Compound	Theory	Remark	Static relative permittivity εr
amorphous Si71Fe26Hf3 oxynitride with 52% N	ML-r2SCAN meta-GGA	a learned potential made the glass	8.7
a-B26Ba20.4O41.8N11.8	ML-r2SCAN meta-GGA	a learned potential made the glass	10.7
a-Si21.7Al9.3La4.6O64.3	ML-r2SCAN meta-GGA	a learned potential made the glass	6.96
amorphous aluminum-silicon-carbon (13 at.% Al, 56 at.% Si and 31 at.% C, ρ = 2.400 g/cm³)	ML-r2SCAN meta-GGA	a learned potential made the glass	15.7
a-Si16.3Ge9.7Al6.3B2.4O65.2	ML-r2SCAN meta-GGA	a learned potential made the glass	4.75
amorphous Y67Sc24H9 at 2.244 g/cm³	ML-r2SCAN meta-GGA	a learned potential made the glass	15.8
a-ITZO (In:Zn:Sn = 55:28:17)	ML-r2SCAN meta-GGA	a learned potential made the glass	15.4
a-B14.5Si12.4Nb7.6O65.5	ML-r2SCAN meta-GGA	a learned potential made the glass	5.81
amorphous Ta63Zn17Ge16In4 oxide	ML-r2SCAN meta-GGA	a learned potential made the glass	15.8
amorphous Si42Zr35Bi23 oxide	ML-r2SCAN meta-GGA	a learned potential made the glass	13.2
a-Al19Si14.1La4.1O62.8	ML-r2SCAN meta-GGA	a learned potential made the glass	8.1
amorphous zirconium-tellurium-selenium (48 at.% Zr, 11 at.% Te and 41 at.% Se)	ML-r2SCAN meta-GGA	a learned potential made the glass	20.5
amorphous arsenic-tellurium (62 at.% As and 38 at.% Te)	ML-r2SCAN meta-GGA	a learned potential made the glass	22.9
a-Si32.8Zr3.9B1.9O31.9N29.5	ML-r2SCAN meta-GGA	a learned potential made the glass	7.23
amorphous Ta68Zr20Ge12 oxide	ML-r2SCAN meta-GGA	a learned potential made the glass	17.5
a-Si24.9Mg13.5P2.4O39.1N20.1	ML-r2SCAN meta-GGA	a learned potential made the glass	7.6